Crystal; Space group; Case; Functional; Remark; Result
GaAgCu2; Pmmn, #59; (0 1 0)-oriented surface; ML-DFT (r2SCAN); -; surface energy 1.1 J/m²
Ga2YSr3O8; P21/m, #11; -; ML-r2SCAN+U; without LO-TO splitting; highest zone-center phonon frequency 762 cm⁻¹
melt-quenched amorphous Sb15Te40Se21S24 (at.%); -; -; ML-r2SCAN+rVV10; a learned potential made the glass; formation energy 0.0 eV/atom
In0.625Al0.375As0.9375P0.0625/Hg0.5Mg0.5S0.5625Se0.4375, (001) orientation, at the in-plane lattice constant of In0.6875Al0.3125As; -; -; ML-HSE06+SOC; this method failed a lab check; hole barrier from the first layer into the second 0.8 eV
Sc5GeRh3; P-3m1, #164; -; ML-DFT (r2SCAN); without LO-TO splitting; highest zone-center phonon frequency 269 cm⁻¹
Pm-3n Nb3Au(100) on Fm-3m BaSe(100); -; -; ML-r2SCAN+rVV10 with HSE06 band edges; this method failed a lab check; electron barrier 0.3 eV
SnCaGe3P6Se14; Pc, #7; -; ML-r2SCAN+rVV10; -; mean linear thermal expansion at 300 K 14 ppm/K
Sr3NiNb2O9; P-3m1; neutral O vacancy, O-rich; ML-r2SCAN+U; -; formation energy 6.0 eV
Y-doped Ni at 700 K; -; -; ML-DFT (r2SCAN); -; free energy of segregation to grain boundaries -1.7 eV
BeLiP; P63mc, #186; -; ML-hybrid DFT (HSE06); -; estimated band gap 1.9 eV
SnCdSbP; Cc, #9; carbon atom occupying a phosphorus lattice site; ML-DD-RSH-CAM; further charges may be stable; transition level above valence band (0/-1) 0.0 eV
InFr3P2; P42/nmc, #137; (1 0 2)-oriented surface; ML-DFT (r2SCAN); -; ionization potential 2.1 eV
melt-quenched amorphous Sc0.55Si0.45O1.233N0.328; -; -; ML-DFT (r2SCAN); a learned potential made the glass; estimated gap with tail states 3.3 eV
MnCo2Ta2P6O24; R-3, #148; -; ML-r2SCAN+U and HSE06; -; static dielectric constant 9
GaInC; Imm2, #44; (0 1 0)-oriented surface; ML-DFT (r2SCAN); -; surface energy 0.4 J/m²
InSbSe; P-31m, #162; -; ML-r2SCAN+rVV10; without LO-TO splitting; highest zone-center phonon frequency 209 cm⁻¹
Sr10In6As15Pt9; R3m, #160; -; ML-DFT (r2SCAN); -; resistivity at 300 K 108 μΩ cm
Hf5Zr4; P63/mcm; (11-22) surface; ML-DFT (r2SCAN); -; work function 3.6 eV
BiSn2Ba2; P21/c, #14; -; ML-DFT (r2SCAN); -; estimated band gap 0.0 eV
GaAs0.9375Sb0.0625/In0.125Ga0.875As, (110) orientation, at the in-plane lattice constant of AlAs0.4375P0.5625; -; -; ML-HSE06+SOC; this method failed a lab check; electron barrier from the first layer into the second -0.1 eV
NiCaGe; P4/nmm, #129; (1 0 0)-oriented surface; ML-DFT (r2SCAN); -; work function 3.4 eV
W2Co2Al4N; R-3, #148; (10-11)-oriented surface; ML-DFT (r2SCAN); -; work function 4.4 eV
TiAlCoZnN4; Pc, #7; -; ML-hybrid DFT (HSE06); -; estimated band gap 2.2 eV
P4/mmm MnGa(001) with a P42/mnm SnO2(100) overlayer; -; -; ML-r2SCAN+rVV10; this method failed a lab check; work of separation 2.9 J/m²